# Surrogate-model predictions for known or invented materials (not calculations)

AlCr2Se4 in Fd-3m, #227
functional: ML-r2SCAN meta-GGA
interband ε2 at 2 eV: 2.34

BaIrPd2Sn2 in P-3m1
functional: ML-r2SCAN meta-GGA
interband ε2 at 2 eV: 11.6

Mg8Pt2Ga in C2/m, #12
functional: ML-r2SCAN meta-GGA
interband ε2 at 2 eV: 20.0

Zn4P3 in I-43d
functional: ML-r2SCAN+rVV10
interband ε2 at 2 eV: 3.04

Mg8Ag3Ge8Pd in I4/mmm
functional: ML-r2SCAN meta-GGA
interband ε2 at 2 eV: 14.9

Sr4IrPd2 in C2/m, #12
functional: ML-r2SCAN meta-GGA
interband ε2 at 2 eV: 12.8

Ga4ZrO5 in P4/mmm, #123
functional: ML-r2SCAN meta-GGA
interband ε2 at 2 eV: 4.65

Cu8Ge3PtAu24 in I4/mmm, #139
functional: ML-r2SCAN meta-GGA
interband ε2 at 2 eV: 11.0

Rh2ScGa2 in P4/mbm, #127
functional: ML-r2SCAN meta-GGA
interband ε2 at 2 eV: 15.6

BeY2S3 in Fm-3m
functional: ML-r2SCAN meta-GGA
interband ε2 at 2 eV: 2.67

Y12GeAs2Pt9 in Cc, #9
functional: ML-r2SCAN meta-GGA
interband ε2 at 2 eV: 13.9

Hf3NiC in Cmcm, #63
functional: ML-r2SCAN meta-GGA
interband ε2 at 2 eV: 17.9

Hf5GaSi2 in P4mm, #99
functional: ML-r2SCAN meta-GGA
interband ε2 at 2 eV: 18.1

Sc4MgAl3 in R-3m, #166
functional: ML-r2SCAN meta-GGA
interband ε2 at 2 eV: 26.7

Al5V20In2Sn3C10 in P-6m2, #187
functional: ML-r2SCAN meta-GGA
interband ε2 at 2 eV: 18.5

Sm2RuCu2 in C2/m
functional: ML-r2SCAN meta-GGA
interband ε2 at 2 eV: 22.9

Y3Mo2Zn in Cmmm, #65
functional: ML-r2SCAN meta-GGA
interband ε2 at 2 eV: 17.4

Na3Mn9B5 in Cmcm, #63
functional: ML-r2SCAN meta-GGA
interband ε2 at 2 eV: 15.1

Hf4PdGa in I422, #97
functional: ML-r2SCAN meta-GGA
interband ε2 at 2 eV: 15.5

SrAu6Ga4 in P-6m2
functional: ML-r2SCAN meta-GGA
interband ε2 at 2 eV: 15.7

Sr6IrPt in Amm2
functional: ML-r2SCAN+rVV10
interband ε2 at 2 eV: 10.3

Hf5Sc5Si4 in Ibam, #72
functional: ML-r2SCAN meta-GGA
interband ε2 at 2 eV: 18.8

Ba4Ta5Al12Zn2Cu in I4/mmm, #139
functional: ML-r2SCAN meta-GGA
interband ε2 at 2 eV: 19.3

In8Cu3Si21Pt14Au6 in R-3m, #166
functional: ML-r2SCAN meta-GGA
interband ε2 at 2 eV: 16.6